PbHf₀.₂₅Ti₀.₇₅O₃/KTa₀.₅Nb₀.₅O₃ heterojunction (substrate: SrTiO₃(001)) / an ML model of a dielectric-dependent hybrid + SOC (remark: this method failed a lab check) / barrier height for electrons going from PbHf₀.₂₅Ti₀.₇₅O₃ to KTa₀.₅Nb₀.₅O₃: -0.22 eV
K₀.₅Ag₀.₅NbO₃/PbHf₀.₂₅Ti₀.₇₅O₃ heterojunction (substrate: BiAl₀.₇₅Lu₀.₂₅O₃(001)) / an ML model of a dielectric-dependent hybrid + SOC (remark: this method failed a lab check) / barrier height for electrons going from K₀.₅Ag₀.₅NbO₃ to PbHf₀.₂₅Ti₀.₇₅O₃: 0.52 eV
K0.5Ag0.5NbO3/SrSnO3 on PbZr0.25Ti0.75O3(001) / an ML model of a dielectric-dependent hybrid + SOC (remark: this method failed a lab check) / barrier height for electrons going from K₀.₅Ag₀.₅NbO₃ to SrSnO₃: 0.80 eV
PbHfO₃/BaSnO₃ heterojunction (substrate: Ba₀.₅Pb₀.₅Sn₀.₅Ti₀.₅O₃(001)) / an ML model of a dielectric-dependent hybrid + SOC (remark: this method failed a lab check) / barrier height for electrons going from PbHfO₃ to BaSnO₃: -1.41 eV
Ba₀.₅Pb₀.₅SnO₃/SrZr₀.₇₅Sn₀.₂₅O₃ heterojunction (substrate: SrTiO₃(001)) / an ML model of a dielectric-dependent hybrid + SOC (remark: this method failed a lab check) / barrier height for electrons going from Ba₀.₅Pb₀.₅SnO₃ to SrZr₀.₇₅Sn₀.₂₅O₃: 2.53 eV
β-In₀.₂₅Ga₁.₇₅O₃/β-Al₁.₅Ga₀.₅O₃ heterojunction (substrate: β-Al₀.₅In₀.₅GaO₃(010)) / an ML model of a dielectric-dependent hybrid + SOC (remark: this method failed a lab check) / barrier height for electrons going from β-In₀.₂₅Ga₁.₇₅O₃ to β-Al₁.₅Ga₀.₅O₃: 1.53 eV
AgNbO3/LaAl0.25Lu0.75O3 on PbHf0.5Ge0.5O3(001) / an ML model of a dielectric-dependent hybrid + SOC (remark: this method failed a lab check) / barrier height for electrons going from AgNbO₃ to LaAl₀.₂₅Lu₀.₇₅O₃: 3.81 eV
SrZr₀.₂₅Hf₀.₇₅O₃/BaZr₀.₂₅Ti₀.₇₅O₃ heterojunction (substrate: KTaO₃(001)) / an ML model of a dielectric-dependent hybrid + SOC (remark: this method failed a lab check) / barrier height for electrons going from SrZr₀.₂₅Hf₀.₇₅O₃ to BaZr₀.₂₅Ti₀.₇₅O₃: -2.28 eV
β-Al₀.₂₅In₀.₅Ga₁.₂₅O₃/β-Al₁.₅In₀.₅O₃ heterojunction (substrate: β-In₀.₂₅Ga₁.₇₅O₃(001)) / an ML model of a dielectric-dependent hybrid + SOC (remark: this method failed a lab check) / barrier height for electrons going from β-Al₀.₂₅In₀.₅Ga₁.₂₅O₃ to β-Al₁.₅In₀.₅O₃: 0.94 eV
KTaO₃/K₀.₅Ag₀.₅Nb₀.₇₅Sb₀.₂₅O₃ heterojunction (substrate: SrSnO₃(001)) / an ML model of a dielectric-dependent hybrid + SOC (remark: this method failed a lab check) / barrier height for electrons going from KTaO₃ to K₀.₅Ag₀.₅Nb₀.₇₅Sb₀.₂₅O₃: -0.55 eV
β-Al0.75Ga1.25O3/β-Al0.75In0.25GaO3 on β-Al0.75In0.5Ga0.75O3(001) / an ML model of a dielectric-dependent hybrid + SOC (remark: this method failed a lab check) / barrier height for electrons going from β-Al₀.₇₅Ga₁.₂₅O₃ to β-Al₀.₇₅In₀.₂₅GaO₃: -0.15 eV
BaSnO3/PbTiO3 on PbHf0.75Ti0.25O3(001) / an ML model of a dielectric-dependent hybrid + SOC (remark: this method failed a lab check) / barrier height for electrons going from BaSnO₃ to PbTiO₃: 0.57 eV
BaSn0.5Ge0.5O3/Ca0.5Pb0.5ZrO3 on PbSnO3(001) / an ML model of a dielectric-dependent hybrid + SOC (remark: this method failed a lab check) / barrier height for electrons going from BaSn₀.₅Ge₀.₅O₃ to Ca₀.₅Pb₀.₅ZrO₃: 3.38 eV
La0.5Y0.5Al0.75In0.25O3/Ca0.5Pb0.5SnO3 on NdGaO3(001) / an ML model of a dielectric-dependent hybrid + SOC (remark: this method failed a lab check) / barrier height for electrons going from La₀.₅Y₀.₅Al₀.₇₅In₀.₂₅O₃ to Ca₀.₅Pb₀.₅SnO₃: -2.44 eV
β-Al₁.₂₅Ga₀.₇₅O₃/β-Al₁.₅In₀.₅O₃ heterojunction (substrate: β-Al₀.₇₅Ga₁.₂₅O₃(2̄01)) / an ML model of a dielectric-dependent hybrid + SOC (remark: this method failed a lab check) / barrier height for electrons going from β-Al₁.₂₅Ga₀.₇₅O₃ to β-Al₁.₅In₀.₅O₃: -0.14 eV
LaAl₀.₅Y₀.₅O₃/K₀.₅Ag₀.₅TaO₃ heterojunction (substrate: SrZr₀.₇₅Sn₀.₂₅O₃(001)) / an ML model of a dielectric-dependent hybrid + SOC (remark: this method failed a lab check) / barrier height for electrons going from LaAl₀.₅Y₀.₅O₃ to K₀.₅Ag₀.₅TaO₃: -2.80 eV